Machine-learning estimates, not calculations

Crystal & Theory & Remark & Work of separation W_sep [J/m^2] \\
\hline
interface between CuAu(101) and TiO₂(100) (rutile type) & ML-predicted r²SCAN+rVV10 & this method failed a lab check: a work of adhesion's change between two substrates & 0.68 \\
Mo₅Si₃(110) on top of NaH(100) & ML-predicted r²SCAN+rVV10 & this method failed a lab check: work of separation & 1.33 \\
R-3m RbTbS2(10-14) on Cc Cu2SiS3(010) & ML-predicted r²SCAN+rVV10 & - & 0.58 \\
interface between Nb(110) and B-ended aluminium diboride-type MgB₂(0001) & ML-predicted r²SCAN+rVV10 & this method has passed no lab check, and failed one on pairs that react & 7.09 \\
Re(0001) on top of LiRhO₂(0001) & ML-predicted r²SCAN+rVV10 & this method failed a lab check: work of separation & 0.69 \\
TiW(100) [bcc (100)] on top of ScAuSn(110) & ML-predicted r²SCAN+rVV10 & this method failed a lab check: work of separation & 2.96 \\
Ni₃N(101̄1) on top of Y₂BiO₂(101) & ML-predicted r²SCAN+rVV10 & - & 2.39 \\
Cr₅B₃(101) on top of Nb₃Te(110) & ML-predicted r²SCAN+rVV10 & - & 5.67 \\